Within ML-r2SCAN meta-GGA, ScTa2Ni5Co5 (space group #44) is found to have a plasma frequency of 2.37 eV.
Within ML-r2SCAN meta-GGA, Ca3Si2Zn2 (space group #57) is found to have a plasma frequency of 1.79 eV.
Within ML-r2SCAN meta-GGA, TiCoRuZn (space group #99) is found to have a plasma frequency of 3.49 eV.
Ca2La6In3GePt4 (space group #164) was studied in ML-r2SCAN meta-GGA, where its plasma frequency equals 2.25 eV.
Within ML-r2SCAN meta-GGA, Ti8NbMoC6N4 (space group #99) is found to have a plasma frequency of 4.84 eV.
Within ML-r2SCAN meta-GGA, Sr6Rh2Te (space group #162) is found to have a plasma frequency of 1.87 eV.
HfZrNi2Al2In2 (space group P-4m2) was studied in ML-r2SCAN meta-GGA, where its plasma frequency equals 3.55 eV.
Within ML-r2SCAN meta-GGA, Ba4Hf2AlZnO4 (space group Cmmm) is found to have a plasma frequency of 2.27 eV.
Ti3MoIn2 (space group #65) was studied in ML-r2SCAN meta-GGA, where its plasma frequency equals 1.72 eV.
Within ML-r2SCAN meta-GGA, Sr3Cu4Zn4 (space group #12) is found to have a plasma frequency of 4.33 eV.
Hf3In (space group #123) was studied in ML-r2SCAN meta-GGA, where its plasma frequency equals 3.64 eV.
Within ML-r2SCAN+rVV10, Sc3Sb2Se (space group #12) is found to have a plasma frequency of 3.58 eV.
Within ML-r2SCAN meta-GGA, Sc9Zn5Ga2Ag3Au11 (space group #2) is found to have a plasma frequency of 2.96 eV.
Within ML-r2SCAN meta-GGA, Mg6MoAl5 (space group #65) is found to have a plasma frequency of 4.22 eV.
Ti2Pt2GaAl (space group #187) was studied in ML-r2SCAN meta-GGA, where its plasma frequency equals 3.46 eV.
Within ML-r2SCAN meta-GGA, Nb4AlSiC2 (space group P-6m2) is found to have a plasma frequency of 4.12 eV.
Within ML-r2SCAN meta-GGA, Ti6GaP2 (space group #189) is found to have a plasma frequency of 2.19 eV.
Within ML-r2SCAN meta-GGA, BaCuMgSe3 (space group Cmcm) is found to have a plasma frequency of 1.87 eV.
Nb2PdAl3 (space group #194) was studied in ML-r2SCAN meta-GGA, where its plasma frequency equals 3.07 eV.
La2MgIn2 (space group #127) was studied in ML-r2SCAN meta-GGA, where its plasma frequency equals 2.67 eV.
Within ML-r2SCAN meta-GGA, La2Mg4NiGa (space group #38) is found to have a plasma frequency of 2.69 eV.
Within ML-r2SCAN meta-GGA, ZrPdPtZn (space group I-4m2) is found to have a plasma frequency of 2.19 eV.
Within ML-r2SCAN meta-GGA, FePt6Ag2 (space group #69) is found to have a plasma frequency of 5.58 eV.
Zn4PdSi (space group #26) was studied in ML-r2SCAN meta-GGA, where its plasma frequency equals 5.32 eV.